ML estimates for known or invented materials (not calculations):

Task: estimate the ML-r2SCAN result for Bi₃Cd₅O₁₂ (P-62m).
Answer: shear modulus 42.6 GPa

Q: What does ML-r²SCAN+rVV10 with HSE06 band edges give for a Se-on-La antisite in SrCaLaBiSe₅ (Cm) (in the growth that favours it most) (remark: further charges may be stable)?
A: The formation energy with Fermi level in mid gap is 1.38 eV.